Surrogate-model predictions for possibly hypothetical materials

orthorhombic BaZnSnS$_4$ in I222, orthorhombic | ML-r2SCAN | clamped-ion permittivity ε$_∞$ computed with the r2SCAN functional 4.9
tetragonal V$_3$Ir$_2$Sc$_4$In(110) surface in P4/mmm, tetragonal | ML-RPBE | RPBE adsorption energy of H -0.9 eV
amorphous Hf-La-Al-Y-O (cation ratio Hf:La:Al:Y = 51:24:14:11) | ML-r²SCAN with HSE06's shift (remark: a learned potential made the glass; this method failed a lab check) | predicted Tauc optical gap 5.6 eV
orthorhombic MgCdS$_2$ in Pmn2$_1$, orthorhombic, S-on-Cd antisite defect ($\mathrm{S_{Cd}}$) | ML-HSE06 (remark: further charges may be stable) | (1+/0) CTL above the VBM 0.9 eV
BaSr2Ca2F10 in I4/mmm | ML-r2SCAN | E$_f$ -3.9 eV/atom
In$_{0.1875}$Al$_{0.4375}$Ga$_{0.375}$N–In$_{0.1875}$Al$_{0.1875}$Ga$_{0.625}$N heterointerface grown on GaN(10$\bar{1}$0) | ML-HSE06 + SOC (remark: this method failed a lab check) | conduction band discontinuity ΔE$_c$ (positive if higher in In$_{0.1875}$Al$_{0.1875}$Ga$_{0.625}$N) -0.2 eV
tetragonal Y$_4$CoAl$_3$ in P4/mmm, tetragonal | ML-r2SCAN | incompressibility 68 GPa
orthorhombic Y$_3$NbO$_7$ in C222$_1$, orthorhombic, H-for-O substitution ($\mathrm{H_{O}}$) | ML-r²SCAN with HSE06 band edges (remark: further charges may be stable) | (1+/0) CTL above the VBM 3.5 eV
tetragonal ZrTiCu in I4mm, tetragonal | ML-r2SCAN | predicted band gap E$_g$ 0.0 eV
rhombohedral MgBeNH in R$\bar{3}$m, rhombohedral | ML-HSE06 | predicted band gap E$_g$ 4.3 eV
monoclinic LaMgZnCu$_2$Pd$_2$F$_{19}$ in C2, monoclinic | ML-r2SCAN (remark: without LO-TO splitting) | ω$_{max}$(Γ) 611 1/cm
amorphous germanium-antimony-tellurium (13 at.% Ge, 37 at.% Sb and 50 at.% Te) | ML-r²SCAN with HSE06's shift (remark: a learned potential made the glass; this method failed a lab check) | predicted Tauc optical gap 0.5 eV
triclinic Bi$_4$V$_2$O$_{11}$ in P$\bar{1}$, triclinic, neutral O-site vacancy ($\mathrm{v_{O}}$), in the oxygen-rich limit | ML-r2SCAN | formation enthalpy 3.2 eV
amorphous Al47Si44Zr9 oxide | ML-r²SCAN+rVV10 (remark: a learned potential made the glass) | density ρ 2.9 g/cm3
orthorhombic CsEu(SO$_4$)$_2$ in Cmc2$_1$, orthorhombic | ML-PBE0 | electronic dielectric constant 2.5
As1 Ge1 Se4 V1 in No. 8 | ML-r2SCAN (remark: without LO-TO splitting) | ω$_{max}$(Γ) 291 1/cm
amorphous Si59B23Al13Zr5 oxynitride with 41% N | ML-r²SCAN with HSE06's shift (remark: a learned potential made the glass; this method failed a lab check) | predicted Tauc optical gap 4.3 eV
largely disordered Tl/HfO$_2$ | ML-r2SCAN (remark: a learned potential made the glass; this method failed a lab check) | effective work function (EWF) 3.9 eV
monoclinic Sr$_4$Zn$_4$Te$_2$WO$_{17}$ in P2$_1$/c, monoclinic | ML-r2SCAN | E$_f$ -2.1 eV/atom
InP$_{0.5625}$As$_{0.4375}$–MgS$_{0.1875}$Se$_{0.3125}$Te$_{0.5}$ heterointerface grown on GaSb(001) | ML-HSE06 + SOC (remark: this method failed a lab check) | conduction band discontinuity ΔE$_c$ (positive if higher in MgS$_{0.1875}$Se$_{0.3125}$Te$_{0.5}$) 1.3 eV
Pt(100) contact to 1L-SnSe | ML-r²SCAN+rVV10 | unrelaxed work of separation W$_{sep}$ 2.7 J m-2
GaP$_{0.25}$As$_{0.75}$–In$_{0.25}$Al$_{0.75}$As$_{0.375}$P$_{0.625}$ heterointerface grown on InP(001) | ML-HSE06 + SOC (remark: this method failed a lab check) | conduction band discontinuity ΔE$_c$ (positive if higher in In$_{0.25}$Al$_{0.75}$As$_{0.375}$P$_{0.625}$) 0.2 eV
AlSb$_{0.5}$As$_{0.5}$–InP$_{0.6875}$As$_{0.3125}$ heterointerface grown on GaAs$_{0.5}$Sb$_{0.5}$(001) | ML-HSE06 + SOC (remark: this method failed a lab check) | conduction band discontinuity ΔE$_c$ (positive if higher in InAs$_{0.3125}$P$_{0.6875}$) -0.7 eV
monoclinic Se$_2$Br$_2$(100) surface in P2$_1$/c, monoclinic | ML-r²SCAN+rVV10 | surface energy 0.1 J m-2